Machine-learning estimates for possibly hypothetical materials (not first-principles results)

When interstitial B in PdSi64 (P-43m) is calculated with an ML model of the study of a defect (r2SCAN, against HSE06's band edges) (remark: further charges may be stable), the formation energy of the defect with the Fermi level at mid-gap, under growth conditions that favour it is 3.44 eV.

We ran ML-r2SCAN with HSE06 band edges on substitutional N on the O site (NO) in fergusonite holmium tantalate (#15) (in the growth limit that most favours this defect) (remark: further charges may be stable) and found that its formation energy for EF in the middle of the band gap is 1.41 eV.

We ran an ML model of the study of a defect (r2SCAN+rVV10, against HSE06's band edges) on H in an interstitial position (Hᵢ) in Na₃InP₂ (#14) (remark: further charges may be stable) and found that its formation energy of the defect with the Fermi level at mid-gap, under growth conditions that favour it is 1.04 eV.

When antisite Mg on the Si sublattice (MgSi) in Cu₂MgSiP₄ (#121) (in the growth limit that most favours this defect) is calculated with ML-r2SCAN+rVV10 with HSE06 band edges (remark: further charges may be stable), the formation energy for EF in the middle of the band gap is 1.76 eV.

When a Sb vacancy (VSb) in Nb₂NiRuSb₂ (#122) (in the growth limit that most favours this defect) is calculated with ML-r2SCAN with HSE06 band edges (remark: further charges may be stable), the formation energy for EF in the middle of the band gap is 4.56 eV.

We ran ML-r2SCAN+rVV10 with HSE06 band edges on Ho on Ag's site in Ag3NbSe2S2 (Cmm2) (in the growth that favours it most) (remark: further charges may be stable) and found that its formation energy for EF in the middle of the band gap is 3.50 eV.

When substitutional Li on the Ca site (LiCa) in olivine-type Ca₂SiSe₄ (in the growth limit that most favours this defect) is calculated with ML-r2SCAN+rVV10 with HSE06 band edges (remark: further charges may be stable), the formation energy for EF in the middle of the band gap is -0.09 eV.

We ran ML-r2SCAN with HSE06 band edges on a N self-interstitial (Nᵢ) in Sc₃InN₄ (#221) (in the growth limit that most favours this defect) (remark: further charges may be stable) and found that its formation energy for EF in the middle of the band gap is 4.34 eV.